Cd2Si2SbP3 [C2], Sb vacancy by ML-r2SCAN with HSE06 band edges (remark: further charges may be stable) => (0/-) CTL above the VBM 0.59 eV
Na3TaO4 [I-43m], neutral O vacancy, O-rich by ML-r2SCAN+rVV10 => defect formation energy 6.60 eV
Sr3AlRhO6 [R-3c] by ML-DFT-r2SCAN => static dielectric constant 12.1
LaTiTeO6 [P312] by ML-DFT-r2SCAN => free-carrier plasma frequency 1.38 eV
amorphous SiO2/HfO2 interface modified by an oxide layer of 75 at.% V and 25 at.% Y on a cation basis by ML-DFT-r2SCAN (remark: a learned potential made the glass; this method failed a lab check; the HfO2 is largely crystalline) => Vth shift -0.224 V
GaSn6Te8 [R-3] by ML-r2SCAN+rVV10 => ΔEf -0.17 eV atom⁻¹
ScAu deposited on GaP(100) by ML-r2SCAN with HSE06 band edges (remark: this method failed a lab check) => Schottky barrier Φn 0.83 eV
NbS2/single-layer SnSe2 by ML-r2SCAN+rVV10 => unrelaxed separation energy per unit area 0.27 J m-2
Na3Co2AsO6 [C2/m] by ML-r2SCAN+U => mh* 9.1 m_e
Na4CoO4 [P-1] by ML-r2SCAN+U => shear modulus G 27.3 GPa
LiInGe [F-43m] by ML-r2SCAN+rVV10 => bulk elastic modulus 51.8 GPa
amorphous SiO2/HfO2 interface modified by an oxide layer of 50 at.% Ho and 50 at.% Te on a cation basis by ML-DFT-r2SCAN (remark: a learned potential made the glass; this method failed a lab check; the HfO2 is largely crystalline) => Vth shift -0.470 V
glassy Si–La–O–N (29.4 at.% Si, 7.4 at.% La, 50 at.% O and 13.3 at.% N) by ML-r2SCAN with HSE06's shift (remark: a learned potential made the glass; this method failed a lab check) => estimated band gap energy by the Tauc method 5.41 eV
PuReB2 [Pnma] by ML-DFT-r2SCAN => shear modulus G 130 GPa
Pb2Sb2Te5 [P21/m] by ML-r2SCAN+rVV10 => electron effective mass m* 0.234 m_e
YScO2(O2) [Cm], N-on-O substitution by ML-r2SCAN with HSE06 band edges (remark: further charges may be stable) => (0/-) CTL above the VBM 2.56 eV